Surrogate-model predictions for possibly hypothetical materials (not first-principles results)

## C2H4N6O2 (No. 15)
ML-r2SCAN+rVV10 results
effective mass of electrons: 6 m_0